Estimates from a network trained on simulations for materials that may not exist:

PdHfF6 (space group Fm-3m), (110) surface, from the bulk band edges by ML-r2SCAN -> VBM depth below vacuum 8.69 eV
Ca$_{2}$FeTaSe$_{6}$(10-1) surface (space group P2$_{1}$/c, monoclinic), from the bulk band edges by ML-HSE06 -> VBM depth below vacuum 5.76 eV
Ba2NiF6 (space group I4/mmm), (102) surface, from the bulk band edges by ML-r2SCAN+U -> VBM depth below vacuum 7.27 eV
Ca$_{3}$SnO(101) surface (space group Imma, orthorhombic), from the bulk band edges by ML-r2SCAN -> VBM depth below vacuum 3.27 eV
YbVO4 (space group I41/a), (101) surface, from the bulk band edges by ML-r2SCAN -> VBM depth below vacuum 6.55 eV
KLaNb4O12 (space group Amm2), (115) surface, from the bulk band edges by ML-r2SCAN+U -> VBM depth below vacuum 6.75 eV
SnS$_{2}$(001) surface (space group P2$_{1}$/c, monoclinic), from the bulk band edges by ML-r2SCAN+rVV10 -> VBM depth below vacuum 6.83 eV
GeSi5As4 (space group C2/m), (100) surface, from the bulk band edges by ML-r2SCAN -> VBM depth below vacuum 5.14 eV
RuTe$_{3}$(110) surface (space group P-42$_{1}$m, tetragonal), from the bulk band edges by ML-r2SCAN+rVV10 -> VBM depth below vacuum 4.75 eV
Cs$_{6}$WAs$_{4}$(10-12) surface (space group P6$_{3}$mc, hexagonal), from the bulk band edges by ML-HSE06 -> VBM depth below vacuum 2.00 eV
Ba$_{3}$Zr$_{4}$O$_{9}$(1-10) surface (space group P-1, triclinic), from the bulk band edges by ML-r2SCAN+U -> VBM depth below vacuum 2.48 eV
TePb$_{6}$S$_{3}$O$_{9}$(101) surface (space group I-42d, tetragonal), from the bulk band edges by ML-r2SCAN -> VBM depth below vacuum 5.15 eV
K$_{2}$SnSe$_{3}$(110) surface (space group P-1, triclinic), from the bulk band edges by ML-HSE06 -> VBM depth below vacuum 5.28 eV
Y2USe5 (space group Pnma), (001) surface, from the bulk band edges by ML-r2SCAN+rVV10 -> VBM depth below vacuum 5.26 eV
K2PbSi3O9 (space group P63/m), (11-20) surface, from the bulk band edges by ML-HSE06 -> VBM depth below vacuum 8.00 eV
FeCoO(PO4) (space group C2/c), (100) surface, from the bulk band edges by ML-r2SCAN -> VBM depth below vacuum 6.47 eV
MgBe$_{3}$Se$_{4}$(001) surface (space group I-42m, tetragonal), from the bulk band edges by ML-r2SCAN -> VBM depth below vacuum 6.10 eV
Mg$_{4}$Hf$_{3}$O$_{10}$(001) surface (space group I4/mmm, tetragonal), from the bulk band edges by ML-HSE06 -> VBM depth below vacuum 6.78 eV
BaMgBiF (space group P4/nmm), (101) surface, from the bulk band edges by ML-r2SCAN+rVV10 -> VBM depth below vacuum 3.61 eV
CsS$_{3}$O$_{6}$Br(10-11) surface (space group R-3, rhombohedral), from the bulk band edges by ML-r2SCAN -> VBM depth below vacuum 6.94 eV
Li$_{6}$Mg$_{2}$GeS$_{6}$(13-41) surface (space group R-3, rhombohedral), from the bulk band edges by ML-r2SCAN -> VBM depth below vacuum 4.86 eV
Li3CoMnO5 (space group C2/m), (20-1) surface, from the bulk band edges by ML-r2SCAN+U -> VBM depth below vacuum 4.91 eV
Y$_{2}$In$_{5}$Ir$_{3}$S$_{15}$(10-13) surface (space group P31m, trigonal), from the bulk band edges by ML-r2SCAN+rVV10 -> VBM depth below vacuum 5.51 eV
Ca5CuO6 (space group C2/m), (111) surface, from the bulk band edges by ML-HSE06 -> VBM depth below vacuum 4.56 eV
Sr$_{4}$Ta$_{2}$O$_{9}$(10-13) surface (space group P6$_{3}$/m, hexagonal), from the bulk band edges by ML-HSE06 -> VBM depth below vacuum 6.09 eV
Be$_{6}$GeSi$_{4}$O$_{12}$(211) surface (space group I-43m, cubic), from the bulk band edges by ML-HSE06 -> VBM depth below vacuum 7.24 eV
Sr$_{2}$LaVO$_{6}$(10-1) surface (space group P2$_{1}$/c, monoclinic), from the bulk band edges by ML-HSE06 -> VBM depth below vacuum 6.26 eV
OsAsTe (space group P21/c), (100) surface, from the bulk band edges by ML-HSE06 -> VBM depth below vacuum 5.39 eV
SrMoO$_{3}$(10-14) surface (space group R-3, rhombohedral), from the bulk band edges by ML-HSE06 -> VBM depth below vacuum 4.15 eV
PrP$_{6}$(001) surface (space group P2$_{1}$/m, monoclinic), from the bulk band edges by ML-HSE06 (remark: 4f levels left out) -> VBM depth below vacuum 4.69 eV
Zr$_{3}$InSn$_{2}$SbS$_{12}$(001) surface (space group Pm, monoclinic), from the bulk band edges by ML-HSE06 -> VBM depth below vacuum 6.14 eV
Y$_{2}$Si$_{4}$CN$_{6}$(011) surface (space group P2$_{1}$/c, monoclinic), from the bulk band edges by ML-HSE06 -> VBM depth below vacuum 5.32 eV